Learned estimates of DFT results (not simulated directly).

Formula & Functional & Remark & Predicted Tauc gap [eV] \\
\hline
amorphous Si-Al-B-O-N (cation ratio Si:Al:B = 86:10:4, N/(N+O) = 0.2) & ML-r²SCAN with HSE06's shift & a learned potential made the glass; this method failed a lab check & 5.90 \\
amorphous Ge-O-N (N/(N+O) = 0.12) & ML-r²SCAN with HSE06's shift & a learned potential made the glass; this method failed a lab check & 4.11 \\